{"formula": "hexagonal InAlO3", "sg": "#194", "case": "silicon at the aluminum position (SiAl)", "xc": "ML-HSE06", "remark": "further charges may be stable", "transition level above valence band (+1/0) [eV]": 4.08}